Machine-learning estimates, not calculations

- Pm-3m ZrRu(110) on R-3c Al2O3(0001): estimated r2SCAN+rVV10 (remark: this method failed a lab check: work of separation) interface separation energy 2.07 J m-2
- P4/mcc NbTe4(100)/F-43m YPtSb(110) junction: estimated r2SCAN+rVV10 (remark: this method failed a lab check: work of separation) interface separation energy 1.04 J m-2
- Pmmn CuTe(001)/Pnma La2TiO5(001) junction: estimated r2SCAN+rVV10 (remark: this method failed a lab check: work of separation) interface separation energy 0.36 J m-2
- P63/mcm Hf5Al3N(0001) on Fd-3m Ge(111): estimated r2SCAN+rVV10 (remark: this method failed a lab check: work of separation) interface separation energy 2.79 J m-2
- I4/mcm CoSn2(100)/Pnma PdSi(101) junction: estimated r2SCAN+rVV10 interface separation energy 1.69 J m-2
- Fm-3m Al(100)/Fd-3m HfW2(110) junction: estimated r2SCAN+rVV10 interface separation energy 4.38 J m-2
- Im-3m W(110)/R-3 ZnTiO3(0001) junction: estimated r2SCAN+rVV10 (remark: this method failed a lab check: work of separation) interface separation energy 1.66 J m-2
- P63/mmc BaNiO3(10-10)/R-3 La4Ti3O12(0001) junction: estimated r2SCAN+rVV10 interface separation energy 1.01 J m-2
- P-31m Ta2N(0001)/Pbcn Mo2C(010) junction: estimated r2SCAN+rVV10 interface separation energy 5.69 J m-2
- Im-3m W(100)/I4/mcm Zr2Si(001) junction: estimated r2SCAN+rVV10 interface separation energy 5.22 J m-2
- Pca21 ZrO2(210)/Pna21 CdP2(110) junction: estimated r2SCAN+rVV10 interface separation energy 0.98 J m-2
- I4/mmm ZrAl3(001)/Cmcm ScSi(001) junction: estimated r2SCAN+rVV10 interface separation energy 2.06 J m-2
- C2/m Sr2Ru3O10(100)/Pm-3m ZrIr3(100) junction: estimated r2SCAN+rVV10 interface separation energy 2.75 J m-2
- I4/m Nb4N5(001)/I-43d Cu15Si4(100) junction: estimated r2SCAN+rVV10 interface separation energy 1.96 J m-2
- Fm-3m Au(111)/Pnma PtSi(011) junction: estimated r2SCAN+rVV10 interface separation energy 2.4 J m-2
- Pm-3m Pd3Sn(100)/I4/mcm RbN3(001) junction: estimated r2SCAN+rVV10 (remark: this method failed a lab check: work of separation) interface separation energy 0.78 J m-2
- Cmcm Pd3S(001)/P63/m Nb3Te4(10-10) junction: estimated r2SCAN+rVV10 interface separation energy 1.9 J m-2
- Fm-3m Cu(110)/Fm-3m AgCl(110) junction: estimated r2SCAN+rVV10 (remark: this method failed a lab check: work of separation) interface separation energy 1.74 J m-2
- Fm-3m YPo(100)/Pbca HfO2(001) junction: estimated r2SCAN+rVV10 (remark: this method failed a lab check: work of separation) interface separation energy 1.33 J m-2
- Fm-3m Pt(110)/Pm-3m HoHg(110) junction: estimated r2SCAN+rVV10 interface separation energy 4.53 J m-2
- Fm-3m K2Te(110)/Pnnm RuSb2(110) junction: estimated r2SCAN+rVV10 interface separation energy 0.47 J m-2
- P63/mmc K3Sb(10-10)/I41/amd NbBO4(100) junction: estimated r2SCAN+rVV10 interface separation energy 0.67 J m-2
- P4/mmm Ba2Nb5O9(001) on Cmcm VB(010): estimated r2SCAN+rVV10 interface separation energy 4.58 J m-2
- Pm-3m CoAl(110)/P63/mmc NiSb(0001) junction: estimated r2SCAN+rVV10 interface separation energy 3.43 J m-2
- I-43m Pd16S7(110) on Pm-3m TbMg(110): estimated r2SCAN+rVV10 interface separation energy 3.38 J m-2
- Fd-3m Si(100)/Pnma CaTiO3(100) junction: estimated r2SCAN+rVV10 interface separation energy 1.46 J m-2
- P213 PdGa(100)/Immm V3B4(001) junction: estimated r2SCAN+rVV10 interface separation energy 3.48 J m-2
- P-3m1 ZrTe2(0001)/R-3m RbHoO2(10-11) junction: estimated r2SCAN+rVV10 (remark: this method failed a lab check: work of separation) interface separation energy 0.33 J m-2
- Al3Sc(111) coating on LiF(110) (rock salt type): estimated r2SCAN+rVV10 (remark: this method failed a lab check: a work of adhesion's change between two substrates) work of interfacial separation per unit area 0.62 J m-2
- P-3m1 Sb2Te(0001)/C2/c Nb2O5(100) junction: estimated r2SCAN+rVV10 (remark: this method failed a lab check: work of separation) interface separation energy 0.32 J m-2
- Im-3m Ta(110) on P42/nmc Zn3P2(100): estimated r2SCAN+rVV10 (remark: this method failed a lab check: work of separation) interface separation energy 3.2 J m-2
- I4/mmm Gd2BiO2(101)/P-3m1 Co2AlSi2(0001) junction: estimated r2SCAN+rVV10 interface separation energy 1.43 J m-2